Wherever a method is named below, the value is a machine-learned estimate of what it would give, not a calculation or measurement. Some random noise has been added.

The ML-predicted r2SCAN meta-GGA value of the segregation energy per dopant atom for the W_i defect placed at the tin-on-silicon (111) interface (remark: an idealized interface) is -1.26 eV.
Density functional theory with ML-predicted r2SCAN meta-GGA puts the work of separation after relaxation for titanium nitride (001) deposited over 8.8e14 atoms/cm² of F on TaN-ended ε-Fe2N-structured ditantalum nitride (11-21) (remark: not checked against measurements) at 0.69 J/m².
Checked the ML-predicted r2SCAN meta-GGA minimum segregation energy (interface minus semiconductor interior, at the most favourable site) for the S-on-Si substitution located at the silicon (110)/strontium monogermanide boundary (remark: an idealized interface) and got -2.83 eV.
According to ML-predicted HSE06 hybrid DFT, the binding energy E_b for neutral pair from neutral constituents (> 0 is attractive) for a H–Sn defect pair (H_O–Sn_Al) in alpha-alumina (No. 167) equals 3.6 eV.
Note on substitutional Be paired with the Ni interstitial in silicon: binding energy of the complex (positive if bound) for neutral defects with ML-predicted HSE06 hybrid DFT is 2.0 eV.
The ML-predicted r2SCAN meta-GGA result for the segregation energy (energy change on moving the dopant from inside the semiconductor to its most stable interface site) of Sn at a site normally held by Si where iridium monosilicide (MnP type) meets SiGe (110) (remark: an idealized interface) is about 0.3 eV.
For Li on B's site next to interstitial vanadium in h-BN (P63/mmc), the binding energy (positive if they attract) (between neutral defects) at the ML-predicted HSE06 hybrid DFT level of theory is 6.8 eV.
Checked the ML-predicted r2SCAN meta-GGA segregation energy (best interface site versus semiconductor bulk, negative values favour pile-up) for the Pd interstitial located at the germanium (001)/ErGa3 (relaxed from COD 1525486) boundary (remark: an idealized interface) and got -2.9 eV.
At the ML-predicted r2SCAN meta-GGA level, the best-site segregation energy for the Zr_i defect at the junction of rhodium dioxide (relaxed from COD 1538934) and silicon (110) (remark: an idealized interface) is about -2.6 eV.
The impurity-modified work of separation for an overlayer of silver (111) on alumina (0001) (corundum type) with 8.0 atoms/nm² of C at the buried interface (remark: not checked against measurements), according to ML-predicted r2SCAN meta-GGA, is about 0.9 J/m².
The interstitial trapping energy (energy before capture minus energy after, neutral charge states throughout) for the complex formed when the Fe interstitial joins the P4V complex in diamond cubic Si (Fd-3m), according to ML-predicted HSE06 hybrid DFT, is about 2.68 eV.
Modelling the Sc5Si3/silicon (111) heterointerface hosting an extra Cl atom between lattice sites (remark: an idealized interface) with ML-predicted r2SCAN meta-GGA, one finds that the segregation energy (minimum dopant energy over interface sites minus its energy within the semiconductor) is -5.73 eV.
In the case of an interface holding 4.9 atoms/nm² of Al between nickel (111) and N-ended ε-Fe2N-structured ditantalum nitride (11-21) (remark: not checked against measurements), the relaxed separation energy per unit area from ML-predicted r2SCAN meta-GGA is about 2.5 J/m².
The ML-predicted HSE06 hybrid DFT number for the association energy for neutral pair from neutral constituents (isolated defects minus complex) of a nitrogen interstitial adjacent to a carbon interstitial in Si-I is 2.65 eV.
Property: binding energy of the complex (neutral pair from neutral constituents, > 0 is attractive); system: the complex formed by Nb in an interstitial position and an Y atom occupying a Ti lattice site in rutile (O2Ti); ML-predicted HSE06 hybrid DFT value: 4.19 eV.
In the ML-predicted HSE06 hybrid DFT description of a H substitutional on Sb paired with an interstitial Co atom in zinc-blende GaSb, the binding energy Eb for neutral defects (positive = bound) is 2.5 eV.
For one Cl atom in an interstitial position at the junction of molybdenum and silicon (111) (remark: an idealized interface), the segregation energy (final minus initial energy as the dopant leaves the semiconductor interior for the best interface site) at the ML-predicted r2SCAN meta-GGA level of theory is -1.86 eV.
The ML-predicted HSE06 hybrid DFT neutral-state binding energy for a single C atom replacing Mo and Mn on the Mo sublattice in adjacent positions in the 1L-MoSe2 lattice is 1.3 eV.
